Machine-learning estimates, not calculations

Pm-3m PrMg(100)/Pnma Nb2C(100) | ML-estimated r²SCAN+rVV10 | work of separation: 2.96 J/m2
P-62m Pd2Si(0001)/Fd-3m YPt2(111) | ML-estimated r²SCAN+rVV10 | work of separation: 3.39 J/m2
P-6m2 ZrTe(11-20)/P-3m1 SnS2(0001) | ML-estimated r²SCAN+rVV10 (remark: this method failed a lab check: work of separation) | work of separation: 1.28 J/m2
Cc Cu2SiS3(010) on Fm-3m Rb2PbCl6(110) | ML-estimated r²SCAN+rVV10 | work of separation: 0.48 J/m2